formula & space group & theory & result \\
\hline
tetragonal Sr$_3$Ti$_2$O$_7$(001)/α-CdP$_2$(010) junction & - & ML-r2SCAN+rVV10 with HSE06 band edges & barrier height for holes going from Sr$_3$Ti$_2$O$_7$ to CdP$_2$ -1.95 eV \\
orthorhombic ordered Sn$_{0.5}$Ge$_{0.5}$Se$_{1.5}$S$_{0.5}$ & Cmc2$_1$ & ML-r2SCAN+rVV10 & average electron effective mass 0.29 m_e \\